Surrogate-model predictions

Task: estimate the ML-r2SCAN+rVV10 result for PtSn (10-10) [P6_3/mmc] on a MnPt (110) [P4/mmm] substrate.
Answer: work of separation 2.38 J/m²

Q: What does ML-r2SCAN+rVV10 give for P42/mnm MoO2(100) on P4/mmm MnPt(001)?
A: The work of separation is 2.33 J/m².

Q: What does ML-r2SCAN+rVV10 give for Pnma ZrGe(010) on P63/mmc SrIn2P2(0001) (remark: this method failed a lab check: work of separation)?
A: The work of separation is 1.94 J/m².

Q: What does ML-r2SCAN+rVV10 give for TaN (10-10) [P-62m] on a Na (111) [Im-3m] substrate?
A: The work of separation is 1.91 J/m².

Q: What does ML-r2SCAN+rVV10 give for Ca (111) bonded to NaTaO3 (001) (remark: this method failed a lab check: a work of adhesion's change between two substrates)?
A: The work of separation is 1.61 J/m².

Task: estimate the ML-r2SCAN+rVV10 result for Ca (110) [Fm-3m] on a Cs2HgO2 (101) [I4/mmm] substrate (remark: this method failed a lab check: work of separation).
Answer: work of separation 0.77 J/m²

Q: What does ML-r2SCAN+rVV10 give for Al (111) bonded to CaO (001) (remark: this method failed a lab check: a work of adhesion's change between two substrates)?
A: The work of separation is 0.94 J/m².

Task: estimate the ML-r2SCAN+rVV10 result for ScSi (010) [Cmcm] on a La (0001) [P6_3/mmc] substrate.
Answer: work of separation 1.88 J/m²

Q: What does ML-r2SCAN+rVV10 give for Al5C3N (0001) [P6_3/mmc] on a BaAl2O4 (0001) [P6_322] substrate?
A: The work of separation is 1.58 J/m².

Q: What does ML-r2SCAN+rVV10 give for ScSi (001) [Cmcm] on a SrTl (111) [Pm-3m] substrate?
A: The work of separation is 1.45 J/m².

Task: estimate the ML-r2SCAN+rVV10 result for LaS (100) [Fm-3m] on an In (101) [I4/mmm] substrate.
Answer: work of separation 1.2 J/m²

Q: What does ML-r2SCAN+rVV10 give for Nb2AlC (0001) [P6_3/mmc] on a K2HgO2 (001) [I4/mmm] substrate (remark: this method failed a lab check: work of separation)?
A: The work of separation is 0.63 J/m².

Task: estimate the ML-r2SCAN+rVV10 result for Ni (110) [Fm-3m] on a CuInSe2 (110) [I-42d] substrate (remark: this method failed a lab check: work of separation).
Answer: work of separation 2.25 J/m²

Q: What does ML-r2SCAN+rVV10 give for Pd4Se (100) [P-42_1c] on a LaGaO3 (100) [Pnma] substrate (remark: this method failed a lab check: work of separation)?
A: The work of separation is 1.44 J/m².

Task: estimate the ML-r2SCAN+rVV10 result for LaCuOS (001) [P4/nmm] on an As2Te3 (100) [C2/m] substrate.
Answer: work of separation 0.59 J/m²

Task: estimate the ML-r2SCAN+rVV10 result for P63/mmc Nb4AlC3(0001) on F-43m AlAs(110) (remark: this method failed a lab check: work of separation).
Answer: work of separation 2.7 J/m²

Task: estimate the ML-r2SCAN+rVV10 result for TaS2 (0001) [P6_3/mmc] on a CuScS2 (11-20) [P3m1] substrate (remark: this method failed a lab check: work of separation).
Answer: work of separation 0.55 J/m²

Q: What does ML-r2SCAN+rVV10 give for P-4m2 AlInP2(100) [zincblende (110)] on Fd-3m Co3O4(111)?
A: The work of separation is 2.16 J/m².

Q: What does ML-r2SCAN+rVV10 give for P63/mmc Mg(10-11) on P21/c Ca3WO6(10-1) (remark: this method failed a lab check: work of separation)?
A: The work of separation is 1.35 J/m².

Q: What does ML-r2SCAN+rVV10 give for Y2C (10-14) [R-3m] on a LaAlO3 (11-20) [R-3c] substrate (remark: this method failed a lab check: work of separation)?
A: The work of separation is 1.68 J/m².

Q: What does ML-r2SCAN+rVV10 give for Hf2Ge (112) [I4/mcm] on a LaAlO3 (0001) [R-3c] substrate (remark: this method failed a lab check: work of separation)?
A: The work of separation is 2.27 J/m².

Q: What does ML-r2SCAN+rVV10 give for Pb (111) bonded to PbF2 (111) (remark: this method failed a lab check: a work of adhesion's change between two substrates)?
A: The work of separation is 0.41 J/m².

Q: What does ML-r2SCAN+rVV10 give for MgAu (111) [Pm-3m] on a MoO3 (100) [Pnma] substrate (remark: this method failed a lab check: work of separation)?
A: The work of separation is 1.73 J/m².

Q: What does ML-r2SCAN+rVV10 give for P63/mmc TiSe(10-10) on I41/amd Sn(101)?
A: The work of separation is 0.91 J/m².

Q: What does ML-r2SCAN+rVV10 give for V8N (100) [P4_2/mnm] on a LaRh (010) [Cmcm] substrate?
A: The work of separation is 2.91 J/m².

Task: estimate the ML-r2SCAN+rVV10 result for HfW2 (110) [Fd-3m] on an Y2BiO2 (001) [I4/mmm] substrate.
Answer: work of separation 3.08 J/m²

Q: What does ML-r2SCAN+rVV10 give for AlB2 (0001) [P6/mmm] on a HfW2 (110) [Fd-3m] substrate?
A: The work of separation is 4.91 J/m².

Q: What does ML-r2SCAN+rVV10 give for Pt (110) [Fm-3m] on a LaCu2 (10-11) [P6/mmm] substrate?
A: The work of separation is 4.41 J/m².

Task: estimate the ML-r2SCAN+rVV10 result for CuS (0001) [P6_3/mmc] on a Ga3PO7 (11-20) [R3m] substrate (remark: this method failed a lab check: work of separation).
Answer: work of separation 1.25 J/m²

Task: estimate the ML-r2SCAN+rVV10 result for TmTl (110) [Pm-3m] on a W (100) [Im-3m] substrate.
Answer: work of separation 3.49 J/m²